ML-DFT (r2SCAN) gives Nb2 Pd3 Ru2 (C2/m) a stiffness coefficient c$_{44}$ of 113.1 GPa.
ML-DFT (r2SCAN) gives Mg1 Ru6 Tm8 Y1 (Im$\bar{3}$m) a stiffness coefficient c$_{44}$ of 40.9 GPa.
ML-r²SCAN+U predicts that Ba2 C1 F7 (P1) has a stiffness coefficient c$_{44}$ of 16.5 GPa.
ML-r²SCAN+U and HSE06 predicts that Mg2 O8 V3 (P6$_{3}$) has a stiffness coefficient c$_{44}$ of 52.2 GPa.
ML-DFT (r2SCAN) gives Ge2 Ni4 Y1 (Pnma) a stiffness coefficient c$_{44}$ of 70.3 GPa.
ML-DFT (r2SCAN) gives Ba2GaGe (P21/m) a stiffness coefficient c$_{44}$ of 19.1 GPa.
ML-DFT (r2SCAN) predicts that Cd1 Ce1 Pt9 Zn5 (Immm) has a stiffness coefficient c$_{44}$ of 59.1 GPa.
ML-DFT (r2SCAN) predicts that BiAu2(SO4)4 (C2/m) has a stiffness coefficient c$_{44}$ of 20.9 GPa.
ML-DFT (r2SCAN) predicts that Cu1 Pd3 Ti8 (P4/mmm) has a stiffness coefficient c$_{44}$ of 88.3 GPa.
ML-DFT (r2SCAN) predicts that Bi1 La1 O3 (P2$_{1}$/m) has a stiffness coefficient c$_{44}$ of 34.7 GPa.
ML-DFT (r2SCAN) gives Au1 Ge2 Nb1 (P4/mmm) a stiffness coefficient c$_{44}$ of 53.9 GPa.
ML-r²SCAN+rVV10 predicts that Nb1 O1 Ra3 (Pm$\bar{3}$m) has a stiffness coefficient c$_{44}$ of 19.8 GPa.
ML-DFT (r2SCAN) predicts that Ba5 Sc3 (P4/mmm) has a stiffness coefficient c$_{44}$ of 9.8 GPa.
ML-DFT (r2SCAN) gives La1 Mg2 Pt4 (Immm) a stiffness coefficient c$_{44}$ of 34.5 GPa.
ML-DFT (r2SCAN) predicts that Co5 In8 Nb2 Ti5 (Cmm2) has a stiffness coefficient c$_{44}$ of 57.1 GPa.
ML-r²SCAN+rVV10 predicts that Co1 La1 Pd1 (P4/nmm) has a stiffness coefficient c$_{44}$ of 18.6 GPa.
ML-r²SCAN+U predicts that CrRhF6 (R-3) has a stiffness coefficient c$_{44}$ of 70.5 GPa.
ML-DFT (r2SCAN) predicts that Dy3 Ga8 Ni3 (Immm) has a stiffness coefficient c$_{44}$ of 66.4 GPa.
ML-r²SCAN+rVV10 gives CdSb2Se4 (C2/m) a stiffness coefficient c$_{44}$ of 10.4 GPa.
ML-r²SCAN+rVV10 predicts that Fr3 Na6 P3 S4 Se8 (Pnma) has a stiffness coefficient c$_{44}$ of 9.5 GPa.
ML-DFT (r2SCAN) predicts that Eu2 Ge1 O5 (C2/c) has a stiffness coefficient c$_{44}$ of 43.5 GPa.
ML-DFT (r2SCAN) gives Ge4 Rh2 Sc3 (C2/m) a stiffness coefficient c$_{44}$ of 53.3 GPa.
ML-DFT (r2SCAN) predicts that Ag1 Al7 Ti2 (P$\bar{4}$m2) has a stiffness coefficient c$_{44}$ of 72.2 GPa.
ML-DFT (r2SCAN) gives Al1 O4 Ta1 (I4$_{1}$/amd) a stiffness coefficient c$_{44}$ of 106.2 GPa.